Estimates for ideal, clean interfaces

When the RuP<sub>2</sub>(101) [Pnnm]/BaWO<sub>4</sub>(001) [I4<sub>1</sub>/a] interface is calculated with ML-r²SCAN+rVV10, the separation work is 0.6 J/m2.
When the Ti<sub>3</sub>AlN(110) [Pm-3m]/Mo<sub>3</sub>Te<sub>4</sub>(01-12) [R-3] interface is calculated with ML-r²SCAN+rVV10, the separation work is 2.3 J/m2.